Rough figures, taken from calculations and perturbed at random

Crystal; System; Theory; 3D migration barrier [eV]
ZnTe; migration of the arsenic interstitial, q=-1; approximate r²SCAN; 0.23